formula & symmetry & method & predicted energy band gap [eV] \\
\hline
BaNiInO4 (barium nickel indium oxide) & No. 148 & ML-r2SCAN+U & 0.72 \\